Machine-learning estimates, not calculations

Ni(111) coating on CdF₂(111) (fluorite type) / estimated r²SCAN+rVV10 (remark: this method failed a lab check: a work of adhesion's change between two substrates) / work of separation: 0.92 J/m²
YN(100)/KCuO₂(010) / estimated r²SCAN+rVV10 / work of separation: 0.57 J/m²